Approximate values: calculated results with some random noise added.

The approximate r2SCAN+rVV10 with HSE06 band edges prediction for the Ev(NdPO4) - Ev(SrIn2P2) of P21/c NdPO4(001) on P63/mmc SrIn2P2(0001) (remark: 4f levels left out) is about -4.74 eV.
For cubic BaF2(111) with an orthorhombic GeS(100) overlayer, the Ev(GeS) - Ev(BaF2) at the approximate r2SCAN+rVV10 with HSE06 band edges level of theory is about 4.6 eV.
The predicted Ev(Sb2S3) - Ev(CaWO4) for Pnma Sb2S3(100) on I41/a CaWO4(001), using approximate r2SCAN+rVV10 with HSE06 band edges, is 2.0 eV.
What does approximate r2SCAN+rVV10 with HSE06 band edges give for the Ev(SnS) - Ev(InAs) of Pnma SnS(100) on F-43m InAs(110)? 0.03 eV.
If you need the Ev(BaH2) - Ev(MgO) for B1 MgO(100) with a cotunnite-type BaH2(001) overlayer, approximate r2SCAN+rVV10 with HSE06 band edges gives about 1.58 eV.
Approximate r2SCAN+rVV10 with HSE06 band edges | tetragonal SnO2(100) with a rhombohedral TlBiTe2(10-14) overlayer | Ev(TlBiTe2) - Ev(SnO2) | about 3.0 eV
The approximate r2SCAN+rVV10 with HSE06 band edges functional places the Ev(GeSe) - Ev(LaTaO4) for monoclinic LaTaO4(001) with an orthorhombic GeSe(001) overlayer at about 3.05 eV.
Checked the approximate r2SCAN+rVV10 with HSE06 band edges Ev(CaMg2Bi2) - Ev(MoS2) for hexagonal MoS2(0001) with a trigonal CaMg2Bi2(0001) overlayer and got 1.30 eV.
The short answer is that the approximate r2SCAN+rVV10 with HSE06 band edges Ev(KErS2) - Ev(BaS3) for tetragonal BaS3(101) with a rhombohedral KErS2(0001) overlayer (remark: 4f levels left out) is -0.11 eV.
This section concerns cubic La2Hf2O7(110) with a cubic GaSb(110) overlayer, whose Ev(GaSb) - Ev(La2Hf2O7) in approximate r2SCAN+rVV10 with HSE06 band edges is about 3.72 eV.
